monoclinic Li2Zn3TiO6 in C2/m by ML-r²SCAN with spin–orbit coupling → k-linear conduction-band spin-splitting coefficient 0.0000 eV Å